Predictions of a model fitted to DFT for possibly hypothetical materials

We ran ML-r2SCAN on CaIrAg4 (space group Cmcm, #63) and found that its estimated band gap with spin-orbit coupling is 0.00 eV.
When Li3NaI4 (space group I4/mmm, #139) is calculated with ML-r2SCAN+rVV10, the estimated band gap with spin-orbit coupling is 4.26 eV.
When K2SiPt5S7 (space group R-3m, #166) is calculated with ML-HSE06, the estimated band gap with spin-orbit coupling is 2.12 eV.
We ran ML-HSE06 on LiBaScMo3O12 (space group P-1, #2) and found that its estimated band gap with spin-orbit coupling is 5.18 eV.